Machine-learning estimates.

CoMn4O8 [C2/m] (at 300 K) was studied in ML-r²SCAN+U, where its percent of lattice heat conduction due to interband phonon tunneling equals 3.2.
Within ML-DFT (r2SCAN), Ba3In2N4 [C2/c] (T/K = 300) is found to have a percent of lattice heat conduction due to interband phonon tunneling of 20.3.
Within ML-r²SCAN+U, Li4V7O12 [P21] (at 300 K) is found to have a percent of lattice heat conduction due to interband phonon tunneling of 7.9.
Within ML-DFT (r2SCAN), Li4Be2GePd2O10 [P1] (at 300 K) is found to have a percent of lattice heat conduction due to interband phonon tunneling of 1.9.
Within ML-DFT (r2SCAN), Ca5W3O15Cl [P63cm] (at 300 K) is found to have a percent of lattice heat conduction due to interband phonon tunneling of 36.3.
Within ML-DFT (r2SCAN), Li2HfSn9TeO21 [P21] (T/K = 300) is found to have a percent of lattice heat conduction due to interband phonon tunneling of 8.8.
RaNi2(PO4)2 [R-3] (T/K = 300) was studied in ML-r²SCAN+U, where its percent of lattice heat conduction due to interband phonon tunneling equals 4.9.
Within ML-DFT (r2SCAN), cubic antiperovskite Na3OI (T/K = 300) is found to have a percent of lattice heat conduction due to interband phonon tunneling of 6.9.